Rough figures, taken from calculations and perturbed at random

| crystal | space group | system | method | remark | result |
|---|---|---|---|---|---|
| C (carbon) | Fd-3m | substitutional Al dopant next to a substitutional Al dopant (Al_C–Al_C) | approximate HSE06 hybrid DFT | - | acceptor ionization energy (0/−1) 4.32 eV |
| alpha-quartz germanium dioxide | - | substitutional P impurity at the Ge site next to an O vacancy (P_Ge–V_O) | approximate HSE06 hybrid DFT | P_Ge–v_O(0) is lower with its parts further apart | (+1/0) charge transition level above the VBM 4.02 eV |
| 4H-silicon carbide | - | C-on-Si antisite defect next to a Si-on-C antisite defect (C_Si–Si_C) | approximate HSE06 hybrid DFT | - | (+1/0) charge transition level above the VBM 0.67 eV |
| monoclinic zirconia | P21/c | substitutional Cl impurity at the O site next to a substitutional Sr impurity at the Zr site (Cl_O–Sr_Zr) | approximate HSE06 hybrid DFT | Cl_O–Sr_Zr(+1) has rearranged away from the named sites; the host may rearrange around Cl_O–Sr_Zr(+1) | (+3/+1) charge transition level above the VBM 0.59 eV |
| monoclinic hafnium oxide | P21/c | substitutional Lu impurity at the Hf site next to a substitutional S impurity at the O site (Lu_Hf–S_O) | approximate HSE06 hybrid DFT | a level of Lu_Hf–S_O may be missing | (+3/+1) charge transition level above the VBM 1.53 eV |
| rhombohedral lanthanum aluminate | - | substitutional Sr impurity at the La site next to an Al vacancy (Sr_La–V_Al) | approximate HSE06 hybrid DFT | the host may rearrange around Sr_La–v_Al(0) | (0/−4) charge transition level above the VBM 0.98 eV |
| GaN (gallium nitride) | - | substitutional O impurity at the N site next to a Ga vacancy (O_N–V_Ga) | approximate HSE06 hybrid DFT | - | (+1/0) charge transition level above the VBM 0.85 eV |
| α-calcium fluoride | - | fluorine divacancy (V_F–V_F) | approximate HSE06 hybrid DFT | - | (+2/+1) charge transition level above the VBM 6.44 eV |
| zinc-blende GaP | F-43m | O on P's site next to a vacancy of P | approximate HSE06 hybrid DFT | the host may rearrange around O_P–v_P(+2); the host may rearrange around O_P–v_P(0); O_P–v_P can rearrange into a lower defect | (+2/0) charge transition level above the VBM 0.81 eV |
| Ge (germanium) | - | S-vacancy complex (S_Ge–V_Ge) | approximate HSE06 hybrid DFT | - | acceptor ionization energy (0/−1) -0.14 eV |
| c-indium oxide | - | substitutional C impurity at the O site next to a substitutional C impurity at the O site (C_O–C_O) | approximate HSE06 hybrid DFT | a level of C_O–C_O may be missing | (+4/+2) charge transition level above the VBM 1.14 eV |
| zinc-blende InP | F-43m | Mg on In's site next to Zn on In's site | approximate HSE06 hybrid DFT | - | (0/−2) charge transition level above the VBM 0.62 eV |
| HfZrO4 (HZO) | Pc | O vacancy (V_O), an ordered alloy | approximate HSE06 hybrid DFT | - | acceptor ionization energy (0/−1) 5.49 eV |
| β-Ga2O3 | C2/m | Zn on Ga's site next to a vacancy of Ga | approximate HSE06 hybrid DFT | Zn_Ga–v_Ga(-3) may not be converged; Zn_Ga–v_Ga(-4) may not be converged; Zn_Ga–v_Ga can rearrange into a lower defect | (−3/−4) charge transition level above the VBM 2.72 eV |
| beta-Si3N4 | P63/m | C on N's site next to Hf on Si's site | approximate HSE06 hybrid DFT | some electrons of C_N–Hf_Si(-2) may be the host's own | (−1/−2) charge transition level above the VBM 5.07 eV |
| InGaZnO4 (IGZO) | P2/m | substitutional Hf impurity at the In site next to a substitutional W impurity at the In site (Hf_In–W_In), an ordered alloy | approximate HSE06 hybrid DFT | Hf_In–W_In(+4) may not be converged | (+4/+3) charge transition level above the VBM 2.02 eV |
| α-quartz silica | - | substitutional C impurity at the O site next to a substitutional P impurity at the Si site (C_O–P_Si) | approximate HSE06 hybrid DFT | - | (+1/0) charge transition level above the VBM 3.42 eV |
| tetragonal SrTiO3 | I4/mcm | Al on Ti's site next to interstitial H | approximate HSE06 hybrid DFT | sensitive to the host's soft mode; the perfect host can distort, which the reference lacks | (+1/0) charge transition level above the VBM 0.34 eV |
| theta-alumina | C2/m | substitutional N impurity at the O site next to H in an interstitial position (N_O–H_i) | approximate HSE06 hybrid DFT | - | (0/−2) charge transition level above the VBM 6.81 eV |
| sinoite (disilicon dinitride oxide) | - | O-on-N antisite defect next to an O-on-N antisite defect (O_N–O_N) | approximate HSE06 hybrid DFT | the host may rearrange around O_N–O_N(-1) | (−1/−2) charge transition level above the VBM 5.11 eV |
| AlN (aluminum nitride) | - | substitutional C impurity at the N site next to a substitutional Ca impurity at the Al site (C_N–Ca_Al) | approximate HSE06 hybrid DFT | C_N–Ca_Al(+4) may not be converged | (+4/0) charge transition level above the VBM 1.15 eV |
| hafnon (hafnium silicate) | - | substitutional F impurity at the O site next to an O vacancy (F_O–V_O) | approximate HSE06 hybrid DFT | - | (+1/−1) charge transition level above the VBM 5.72 eV |
| Si (silicon) | - | substitutional P dopant next to a substitutional Zn dopant (P_Si–Zn_Si) | approximate HSE06 hybrid DFT | - | acceptor ionization energy (0/−1) 0.02 eV |
| zinc-blende boron arsenide | - | substitutional Si impurity at the As site next to an As vacancy (Si_As–V_As) | approximate HSE06 hybrid DFT | Si_As–v_As(0) can rearrange into a lower defect; Si_As–v_As(-1) can rearrange into a lower defect | acceptor ionization energy (0/−1) 0.75 eV |